Q: What does ML-DFT (r2SCAN) give for Y2CuCa (No. 119)?
A: The intraband plasma frequency is 2.6 eV.

Task: estimate the ML-r2SCAN+rVV10 result for La8SiP5 (No. 82).
Answer: intraband plasma frequency 2.0 eV

Q: What does ML-DFT (r2SCAN) give for Ca3SiIn (No. 69)?
A: The intraband plasma frequency is 2.6 eV.

Q: What does ML-DFT (r2SCAN) give for Sn6ZnAl2 (P-62m)?
A: The intraband plasma frequency is 6.1 eV.

Task: estimate the ML-DFT (r2SCAN) result for NiCuSi (No. 194).
Answer: intraband plasma frequency 6.6 eV

Task: estimate the ML-DFT (r2SCAN) result for V3Fe3Si2Pt10 (No. 164).
Answer: intraband plasma frequency 2.8 eV

Task: estimate the ML-DFT (r2SCAN) result for SrAgSn4 (P21/m).
Answer: intraband plasma frequency 4.5 eV

Task: estimate the ML-DFT (r2SCAN) result for KCaGaNF (No. 47).
Answer: intraband plasma frequency 2.6 eV

Q: What does ML-DFT (r2SCAN) give for Hf5TaSbP2C3 (P-6m2)?
A: The intraband plasma frequency is 3.6 eV.

Task: estimate the ML-DFT (r2SCAN) result for La3Ru12Ga (No. 123).
Answer: intraband plasma frequency 3.8 eV

Q: What does ML-DFT (r2SCAN) give for AlGa2Pd2Pt4 (No. 36)?
A: The intraband plasma frequency is 3.9 eV.

Task: estimate the ML-DFT (r2SCAN) result for Y3Ir4Pb2 (No. 139).
Answer: intraband plasma frequency 3.3 eV

Task: estimate the ML-DFT (r2SCAN) result for Ca6PdAg (No. 38).
Answer: intraband plasma frequency 3.2 eV

Task: estimate the ML-DFT (r2SCAN) result for Sr4Ag3Al (Pmm2).
Answer: intraband plasma frequency 3.2 eV

Q: What does ML-r2SCAN, from the Fermi surface give for Hf3Pd12Al (P4/mmm)?
A: The average Drude plasma frequency is 2.8 eV.

Q: What does ML-DFT (r2SCAN) give for Ta2NiAs (Amm2)?
A: The intraband plasma frequency is 3.6 eV.

Task: estimate the ML-DFT (r2SCAN) result for CaMg3Zr2Zn6 (No. 187).
Answer: intraband plasma frequency 3.3 eV

Q: What does ML-DFT (r2SCAN) give for CaBi11In (No. 12)?
A: The intraband plasma frequency is 3.8 eV.

Q: What does ML-DFT (r2SCAN) give for La5ZnTl3 (No. 193)?
A: The intraband plasma frequency is 1.9 eV.

Task: estimate the ML-DFT (r2SCAN) result for Fe6CoRh5 (No. 59).
Answer: intraband plasma frequency 4.8 eV

Q: What does ML-DFT (r2SCAN) give for PtCuAgAu (No. 99)?
A: The intraband plasma frequency is 6.9 eV.

Task: estimate the ML-DFT (r2SCAN) result for Ba8Co8SiP16Rh7 (No. 119).
Answer: intraband plasma frequency 2.6 eV

Task: estimate the ML-DFT (r2SCAN) result for BaAg3Ga2 (No. 63).
Answer: intraband plasma frequency 3.3 eV

Task: estimate the ML-DFT (r2SCAN) result for Sc3Zr4Hg4B12 (C2/c).
Answer: intraband plasma frequency 3.2 eV

Q: What does ML-DFT (r2SCAN) give for RhSeZn4Si2 (No. 187)?
A: The intraband plasma frequency is 4.8 eV.

Task: estimate the ML-DFT (r2SCAN) result for Y4CuSb (P21/m).
Answer: intraband plasma frequency 1.7 eV

Task: estimate the ML-DFT (r2SCAN) result for Mg4Bi2N (I4/mmm).
Answer: intraband plasma frequency 3.6 eV

Q: What does ML-DFT (r2SCAN) give for Ce2SmSb2Au (No. 139)?
A: The intraband plasma frequency is 2.0 eV.

Task: estimate the ML-DFT (r2SCAN) result for Ra2YPtO6 (No. 225).
Answer: intraband plasma frequency 1.5 eV

Task: estimate the ML-DFT (r2SCAN) result for Zr6SiSb2 (No. 174).
Answer: intraband plasma frequency 1.8 eV

Task: estimate the ML-DFT (r2SCAN) result for La2Ni4Ga3Sb (No. 115).
Answer: intraband plasma frequency 3.7 eV

Task: estimate the ML-DFT (r2SCAN) result for La4ZnGeO (F-43m).
Answer: intraband plasma frequency 1.6 eV